crystal; method; remark; hole barrier from the first layer into the second [eV]
AlAs/In0.4375Al0.5Ga0.0625As interface, strained to GaAs (001); ML-HSE06+SOC; this method failed a lab check; -0.4
Ga0.5In0.5P/Ge0.53125Si0.46875 interface, strained to GaAs (110); ML-HSE06+SOC; this method failed a lab check; -0.7
ZnO/Ga0.75In0.25N interface, strained to ZnO (0001); ML-HSE06+SOC; this method failed a lab check; -0.2
Ge0.59375Si0.40625/Ge0.53125Si0.46875 interface, strained to Ge (110); ML-HSE06+SOC; this method failed a lab check; 0.0
In0.0625Ga0.9375As/GaAs on GaAs(001); ML-HSE06+SOC; this method failed a lab check; 0.0
Zn0.75Cd0.25Se0.25Te0.75/GaSb interface, strained to InAs (110); ML-HSE06+SOC; this method failed a lab check; -0.9
Ga0.5In0.5As/In0.875Ga0.125As0.8125P0.1875 interface, strained to InP (001); ML-HSE06+SOC; this method failed a lab check; 0.0
GaAs/In0.5625Al0.4375P on Ge(110); ML-HSE06+SOC; this method failed a lab check; 0.7
GaSb/AlSb0.75As0.25 interface, strained to In0.125Ga0.875As (110); ML-HSE06+SOC; this method failed a lab check; 0.7
Ge0.25Si0.75/Sn0.09375Ge0.90625 interface, strained to Si (001); ML-HSE06+SOC; this method failed a lab check; -1.0
Ga0.6875In0.3125As/CdS interface, strained to InP (001); ML-HSE06+SOC; this method failed a lab check; 1.4
GaAs/MgSe0.125S0.875 interface, strained to Ge (110); ML-HSE06+SOC; this method failed a lab check; 2.4
Al0.3125Ga0.6875As0.25Sb0.75/Al0.625In0.375As interface, strained to GaAs0.4375Sb0.5625 (001); ML-HSE06+SOC; this method failed a lab check; 0.8
AlAs0.25Sb0.75/Al0.0625Ga0.9375As0.4375Sb0.5625 on ZnS0.0625Te0.9375(001); ML-HSE06+SOC; this method failed a lab check; -0.4
AlSb0.3125As0.6875/Cd0.8125Hg0.1875S interface, strained to InP (001); ML-HSE06+SOC; this method failed a lab check; 1.2
Ga0.8125In0.1875As/Al0.625Ga0.375As0.625Sb0.375 interface, strained to In0.125Ga0.875As (001); ML-HSE06+SOC; this method failed a lab check; -0.2
AlSb/InSb0.1875P0.8125 interface, strained to InP (110); ML-HSE06+SOC; this method failed a lab check; 0.4
In0.6875Ga0.3125As0.5Sb0.5/Ga0.3125Al0.6875Sb interface, strained to ZnTe (001); ML-HSE06+SOC; this method failed a lab check; 0.1
AlSb/In0.3125Ga0.6875As0.9375P0.0625 interface, strained to GaSb (001); ML-HSE06+SOC; this method failed a lab check; -0.1
In0.25Ga0.75N/Mg0.25Cd0.0625Zn0.6875O on ZnO(0001); ML-HSE06+SOC; this method failed a lab check; 0.4
In0.375Ga0.625As0.375Sb0.625/In0.125Al0.5625Ga0.3125Sb interface, strained to GaSb (001); ML-HSE06+SOC; this method failed a lab check; 0.0
AlSb0.875As0.125/CdSe interface, strained to InP (110); ML-HSE06+SOC; this method failed a lab check; 1.2
GaP0.375As0.625/Ga0.6875In0.3125P interface, strained to InAs (110); ML-HSE06+SOC; this method failed a lab check; 0.2
GaAs/Ga0.4375Al0.5625As interface, strained to Ge (110); ML-HSE06+SOC; this method failed a lab check; 0.3
InP0.625As0.375/Ga0.9375Al0.0625Sb interface, strained to GaSb (001); ML-HSE06+SOC; this method failed a lab check; -0.7
Si/Si0.65625Sn0.34375 on Ge(110); ML-HSE06+SOC; this method failed a lab check; -0.5
AlP0.125As0.875/In0.625Ga0.375As0.5625P0.4375 interface, strained to GaAs0.75Sb0.25 (110); ML-HSE06+SOC; this method failed a lab check; -0.4
Ge0.53125Si0.46875/Ge0.96875Si0.03125 interface, strained to Ge (001); ML-HSE06+SOC; this method failed a lab check; -0.3
In0.75Al0.25As0.3125P0.125Sb0.5625/In0.125Al0.8125Ga0.0625Sb interface, strained to InAs (001); ML-HSE06+SOC; this method failed a lab check; 0.0
GaAs/Ga0.4375In0.5625P interface, strained to Ge (110); ML-HSE06+SOC; this method failed a lab check; 0.4
GaP0.875As0.125/GaSb0.125P0.875 interface, strained to Al0.3125Ga0.6875P (001); ML-HSE06+SOC; this method failed a lab check; -0.4
Si0.03125Ge0.96875/Ge on GaAs(110); ML-HSE06+SOC; this method failed a lab check; 0.0